Properties predicted by machine learning for known or invented materials (not calculations):

When BaLaScTiO6 (space group P-1) is calculated with ML-r²SCAN, the valence-band hole effective mass is 2.75 m_e.